Surrogate-model predictions:

When the orthorhombic PtSiS (010) surface in Pca21 is calculated with ML-r2SCAN, the ionization potential (IP) is 6.0 eV. We ran ML-r2SCAN+U on the monoclinic GdNiO2 (10-1) surface in C2/m and found that its ionization potential (IP) is 4.3 eV. When the triclinic CuCoP2O7 (1-10) surface in P1 is calculated with ML-r2SCAN+rVV10, the ionization potential (IP) is 7.0 eV. We ran ML-r2SCAN on the orthorhombic Ag2CdBS3Br (010) surface in Pmn21 and found that its ionization potential (IP) is 5.9 eV. We ran ML-r2SCAN+U+rVV10 on the (10-1) surface of HgMg5O6 in C2/m and found that its ionization potential (IP) is 5.1 eV. We ran ML-r2SCAN on the trigonal MgMo2N2O2 (0001) surface in P-3m1 and found that its ionization potential (IP) is 5.5 eV. When the tetragonal magnesium germanium nitride (110) surface in P-4m2 is calculated with ML-r2SCAN, the ionization potential (IP) is 5.3 eV. We ran ML-r2SCAN on a (121)-oriented surface of YAP (yttrium orthoaluminate) and found that its ionization potential (IP) is 6.7 eV. We ran ML-PBEsol on the triclinic H3MgTaO5 (11-1) surface in P-1 and found that its ionization potential (IP) is 7.0 eV. When the (10-14) surface of RaSrW3O11 in R-3m is calculated with ML-r2SCAN+rVV10, the ionization potential (IP) is 7.4 eV. We ran ML-r2SCAN+U on the monoclinic ordered Sr0.2Ca0.8O (001) surface in P21/m and found that its ionization potential (IP) is 4.2 eV. We ran ML-r2SCAN+rVV10 on the (001) surface of AgZn2InTe4 in I-42m and found that its ionization potential (IP) is 5.3 eV. We ran ML-r2SCAN on the orthorhombic indium nitride (213) surface in Pnnm and found that its ionization potential (IP) is 5.2 eV. When the monoclinic NaSbSe2 (130) surface in C2/c is calculated with ML-r2SCAN+rVV10, the ionization potential (IP) is 4.7 eV. We ran ML-r2SCAN+U+rVV10 on the orthorhombic Mn3LaO6 (010) surface in Cmmm and found that its ionization potential (IP) is 5.6 eV. We ran ML-r2SCAN on the (10-14) surface of SrTiO3 in R3c and found that its ionization potential (IP) is 6.4 eV.